ScCu8In3 (P-3m1) by ML-r²SCAN → bulk resistivity times mean free path along the axis where the product is largest 20.0 ×10⁻¹⁶ Ω m²
Li₆UMoAs₂O₆ (Pmn2₁) by ML-r²SCAN → E_coh per atom 4.82 eV per atom